These calculated values have been blurred a little, so none is exact

Task: estimate the approximate HSE06 result for the $\mathrm{O_{i}}$–$\mathrm{Ge_{Ga}}$ complex in monoclinic gallium oxide.
Answer: E$_{bind}$ for $\mathrm{Ge_{Ga}}^{+}$ + $\mathrm{O_{i}}^{+}$ ⇌ ($\mathrm{Ge_{Ga}}$-$\mathrm{O_{i}}$)$^{2+}$ (energy cost of separating the pair) -1.09 eV

Task: estimate the approximate HSE06 result for a vacancy of O next to a vacancy of O in HfSiO4 (space group I41/amd).
Answer: E$_{bind}$ for $\mathrm{Vac_{O}}^{0}$ + $\mathrm{Vac_{O}}^{2+}$ ⇌ ($\mathrm{Vac_{O}}$-$\mathrm{Vac_{O}}$)$^{2+}$ (energy cost of separating the pair) 0.83 eV

Task: estimate the approximate HSE06 result for the $\mathrm{F_{C}}$–$\mathrm{C_{Si}}$ complex in 4H-silicon carbide.
Answer: (-/3-) transition level above the valence band 2.89 eV

Q: What does approximate HSE06 give for N on O's site next to interstitial H in θ-Al2O3 (space group C2/m)?
A: The E$_{bind}$ for Fermi energy at the conduction band edge (energy cost of separating the pair) is -0.67 eV.

Q: What does approximate HSE06 give for the $\mathrm{Y_{Hf}}$–$\mathrm{F_{O}}$ complex in monoclinic hafnium oxide?
A: The (+/0) donor level below the conduction band is 5.25 eV.

Q: What does approximate r2SCAN give for Na migration by the interstitial mechanism in YOF (space group R-3m) (rhombohedral, charge +1)?
A: The migration energy barrier E$_m$ parallel to the (0 0 1) plane is 2.61 eV.

Q: What does approximate HSE06 give for the $\mathrm{Se_{As}}$–$\mathrm{Se_{As}}$ complex in zinc-blende gallium arsenide (remark: the host may rearrange around Se_As–Se_As(0); at or just beyond a band edge in HSE06)?
A: The (2+/0) transition level above the valence band is 2.08 eV.

Q: What does approximate HSE06 give for the $\mathrm{Vac_{Mg}}$–$\mathrm{N_{O}}$ complex in MgO (magnesium oxide) (space group Fm-3m, No. 225) (remark: N_O–v_Mg can rearrange into a lower defect)?
A: The E$_{bind}$ for $\mathrm{N_{O}}^{+}$ + $\mathrm{Vac_{Mg}}^{2-}$ ⇌ ($\mathrm{N_{O}}$-$\mathrm{Vac_{Mg}}$)$^{-}$ (energy cost of separating the pair) is 1.3 eV.

Q: What does approximate HSE06 give for the $\mathrm{In_{Ga}}$–$\mathrm{C_{N}}$ complex in α-gallium nitride (remark: C_N–In_Ga(+5) may not be converged; the host may rearrange around C_N(+3))?
A: The E$_{bind}$ for $\mathrm{C_{N}}^{3+}$ + $\mathrm{In_{Ga}}^{0}$ + 2 h⁺ ⇌ ($\mathrm{C_{N}}$-$\mathrm{In_{Ga}}$)$^{5+}$ (energy cost of separating the pair) is 1.38 eV.

Q: What does approximate r2SCAN give for $\mathrm{Vac_{Mo}}$-mediated $\mathrm{Ta_{Mo}}$ diffusion in bcc molybdenum?
A: The migration barrier for 3D diffusion is 2.25 eV.

Q: What does approximate r2SCAN give for Zn migration by the interstitial mechanism in Y3Al5O12 (space group Ia-3d) (garnet, charge +2)?
A: The migration barrier for 3D diffusion is 0.56 eV.

Task: estimate the approximate HSE06 result for the $\mathrm{Si_{Y}}$–$\mathrm{Ge_{Y}}$ complex in cubic yttrium oxide.
Answer: E$_{bind}$ for $\mathrm{Ge_{Y}}^{-}$ + $\mathrm{Si_{Y}}^{-}$ ⇌ ($\mathrm{Ge_{Y}}$-$\mathrm{Si_{Y}}$)$^{2-}$ (energy cost of separating the pair) 1.05 eV

Task: estimate the approximate HSE06 result for C on Si's site next to a vacancy of O in α-quartz SiO2 (space group P3221) (remark: some electrons of C_Si–v_O(-3) may be the host's own; C_Si–v_O(-3) may not be converged; some electrons of C_Si(-2) may be the host's own; the host may rearrange around C_Si(-2)).
Answer: E$_{bind}$ for $\mathrm{C_{Si}}^{2-}$ + $\mathrm{Vac_{O}}^{-}$ ⇌ ($\mathrm{C_{Si}}$-$\mathrm{Vac_{O}}$)$^{3-}$ (energy cost of separating the pair) 1.47 eV

Q: What does approximate HSE06 give for the $\mathrm{Vac_{Al}}$–$\mathrm{Zn_{Al}}$ complex in wurtzite aluminum nitride (space group P6$_3$mc, No. 186) (remark: Zn_Al–v_Al can rearrange into a lower defect)?
A: The (0/-) acceptor level above the valence band is 2.39 eV.

Task: estimate the approximate HSE06 result for the $\mathrm{P_{C}}$–$\mathrm{Ge_{C}}$ complex in cubic diamond (carbon).
Answer: E$_{bind}$ for neutral defects (energy cost of separating the pair) -1.33 eV

Q: What does approximate HSE06 give for F on S's site next to Re on Mo's site in 2H-MoS2 (space group P63/mmc) (remark: the donor level of Re_Mo is probably too deep)?
A: The E$_{bind}$ for neutral defects (energy cost of separating the pair) is 0.64 eV.

Q: What does approximate HSE06 give for the $\mathrm{H_{i}}$–$\mathrm{Zn_{Sn}}$ complex in rutile tin dioxide?
A: The E$_{bind}$ for $\mathrm{Zn_{Sn}}^{-}$ + $\mathrm{H_{i}}^{+}$ ⇌ ($\mathrm{Zn_{Sn}}$-$\mathrm{H_{i}}$)$^{0}$ (energy cost of separating the pair) is 1.14 eV.

Task: estimate the approximate HSE06 result for the $\mathrm{Vac_{N}}$–$\mathrm{C_{N}}$ complex in h-boron nitride (remark: C_N–v_N(0) has rearranged away from the named sites).
Answer: E$_{bind}$ for $\mathrm{C_{N}}^{-}$ + $\mathrm{Vac_{N}}^{+}$ ⇌ ($\mathrm{C_{N}}$-$\mathrm{Vac_{N}}$)$^{0}$ (energy cost of separating the pair) 2.57 eV

Task: estimate the approximate HSE06 result for the $\mathrm{F_{i}}$–$\mathrm{Ga_{Ge}}$ complex in diamond-cubic germanium.
Answer: E$_{bind}$ for Fermi energy at mid-gap (energy cost of separating the pair) 0.35 eV

Task: estimate the approximate HSE06 result for the $\mathrm{Na_{i}}$–$\mathrm{Zn_{Si}}$ complex in c-silicon.
Answer: (0/-) acceptor level above the valence band 0.06 eV

Q: What does approximate HSE06 give for the $\mathrm{Ti_{Zr}}$–$\mathrm{Ge_{Zr}}$ complex in monoclinic zirconia (remark: the host may rearrange around Ge_Zr–Ti_Zr(+2))?
A: The (2+/+) double donor level above the valence band is -0.09 eV.

Q: What does approximate HSE06 give for Cu hopping between interstitial positions in rutile germanium dioxide (q = +1)?
A: The E$_{mig}$ along [0 0 1] is 0.13 eV.

Q: What does approximate r2SCAN give for Mn hopping between interstitial positions in ordered crystalline IGZO (q = +3, unpaired electrons: 4) (remark: In r2SCAN a form with the displaced host atom further from the guest, or the host further rearranged, lies up to 0.1 eV below the lowest compact form)?
A: The E$_{mig}$ along [0 1 0] is 1.39 eV.

Task: estimate the approximate HSE06 result for the $\mathrm{Sr_{Hf}}$–$\mathrm{Sr_{Hf}}$ complex in ordered Hf$_{0.5}$Zr$_{0.5}$O$_2$ (space group Pc, No. 7) (alloy in an ordered configuration) (remark: Sr_Hf–Sr_Hf(-4) can rearrange into a lower defect).
Answer: E$_{bind}$ for $\mathrm{Sr_{Hf}}^{2-}$ + $\mathrm{Sr_{Hf}}^{2-}$ ⇌ ($\mathrm{Sr_{Hf}}$-$\mathrm{Sr_{Hf}}$)$^{4-}$ (energy cost of separating the pair) -1.08 eV